Rough figures, taken from calculations and perturbed at random.

In this work, the grain boundary segregation energy for the lowest-energy site for C in Ni at 650 K at the approximate DFT-r2SCAN level is about -0.95 eV.
Density functional theory with approximate DFT-r2SCAN puts the grain boundary segregation energy for the lowest-energy site for Co alloyed with Cd (T = 700 K) at about -1.59 eV.
Method: approximate DFT-r2SCAN; property: grain boundary segregation energy for the lowest-energy site; structure: Mo alloyed with As (T = 700 K); value: -1.94 eV.
The approximate DFT-r2SCAN functional places the grain boundary segregation energy for the lowest-energy site for Te in Co at 800 K at -1.21 eV.
